Machine-learning estimates, not calculations

Crystal & Space group & Case & Method & Remark & Result \\
\hline
cubic calcium difluoride & Fm-3m & Mg–Na defect pair (Mg(Ca)–Na(Ca)) & surrogate HSE06 hybrid DFT & - & binding energy of the complex for EF = Ev + Eg/2 (> 0 is attractive) 0.16 eV \\
wurtzite ZnO & P63mc & Br on O's site next to Si on Zn's site & ML-estimated HSE06 hybrid DFT & - & binding energy of the complex for neutral pair from neutral constituents (> 0 is attractive) -1.57 eV \\
zinc-blende InP & F-43m & Ga on P's site next to S on P's site & ML-predicted HSE06 hybrid DFT & - & binding energy of the complex for Ga(P)′′ + S(P)^{•} ⇌ (Ga(P)-S(P))′ (> 0 is attractive) 0.55 eV \\
4H-SiC & P63mc & In on Si's site next to O on C's site & surrogate HSE06 hybrid DFT & shallow levels aren't counted & (0/1+) donor level above the valence band 2.58 eV \\
cubic boron nitride & - & F–Fe defect pair (F(i)–Fe(i)) & ML-estimated HSE06 hybrid DFT & - & binding energy of the complex for F(i)′ + Fe(i)^{•} ⇌ (F(i)-Fe(i))^{×} (> 0 is attractive) 1.54 eV \\
zinc telluride & - & migration of the vanadium interstitial, q=+3 & ML-HSE06 hybrid DFT & - & migration barrier 1.26 eV \\
hexagonal La2O3 & P-3m1 & Hf on La's site next to interstitial vanadium (V, which isn't a vacancy) & estimated HSE06 hybrid DFT & - & binding energy of the complex for Hf(La)′ + vanadium(i)′ ⇌ (Hf(La)-vanadium(i))′′ (> 0 is attractive) 0.88 eV \\
rhombohedral lithium metatantalate & R3c & migration of the Br interstitial, q=+1 & surrogate r2SCAN meta-GGA & - & migration barrier 1.04 eV \\
alpha-Al2O3 & R-3c & C on Al's site next to Cu on Al's site & surrogate HSE06 hybrid DFT & shallow levels aren't counted & (1-/0) acceptor level above the valence band 3.32 eV \\
2H-tungsten(IV) selenide & - & O–Ti defect pair (O(Se)–Ti(W)) & ML-HSE06 hybrid DFT & shallow levels aren't counted & (1-/0) acceptor level above the valence band 0.18 eV \\
elemental silicon & - & N–Si defect pair (N(i)–Si(i)) & ML-predicted HSE06 hybrid DFT & - & binding energy of the complex for EF = Ev + Eg/2 (> 0 is attractive) 3.37 eV \\
α-quartz silicon(IV) oxide & - & P–Sc defect pair (P(Si)–Sc(Si)) & ML-predicted HSE06 hybrid DFT & - & binding energy of the complex for p-type limit, EF = Ev (> 0 is attractive) 0.39 eV \\
sinoite (disilicon dinitride oxide) & - & Nb–P defect pair (Nb(Si)–P(Si)) & ML-estimated HSE06 hybrid DFT & - & binding energy of the complex for neutral pair from neutral constituents (> 0 is attractive) 2.34 eV \\
aluminium nitride & - & B–Si defect pair (B(Al)–Si(N)) & ML-predicted HSE06 hybrid DFT & shallow levels aren't counted & (1-/0) acceptor level above the valence band 2.75 eV \\
monoclinic ordered Hf0.5Zr0.5O2 & Pc & F–Cr defect pair (F(O)–Cr(i)), ordered arrangement of the alloy atoms & ML-HSE06 hybrid DFT & shallow levels aren't counted & (1+/2+) double donor level above the valence band 3.53 eV \\
WC-type tantalum(III) nitride & P-6m2 & Ti–vacancy pair moving on the N sublattice & ML-r2SCAN meta-GGA & - & migration barrier 4.63 eV \\